Neural-network predictions for possibly hypothetical materials:

ML-r²SCAN predicts that monoclinic BiGaSnO₅ [C2/c, #15] has a mh* of 1.77 m_0.

ML-r²SCAN gives CaLaH3F2 [P-4m2] a mh* of 0.93 m_0.

ML-r²SCAN gives double perovskite Ca₂AlNbO₆ a mh* of 3.7 m_0.

ML-r2SCAN+rVV10 gives monoclinic K₃PaU₂As₆ [C2/m, #12] a mh* of 4.5 m_0.